# ML estimates for known or invented materials

When Be61La4Si6 (space group P3) is calculated with ML-r²SCAN, the ω_p is 2.64 eV.

When the niobium–chromium anti-site defect pair in AlCrNb (space group Amm2) (charge: 0) is calculated with ML-r²SCAN, the site-exchange energy for two neighboring atoms is 0.67 eV.

We ran ML-r²SCAN on CdLi2SiO4 (space group I-4) and found that its shear modulus μ is 40.8 GPa.

We ran ML-r²SCAN on BeHfGe (space group P-6m2) and found that its room-temperature resistivity is 15.9 μΩ-cm.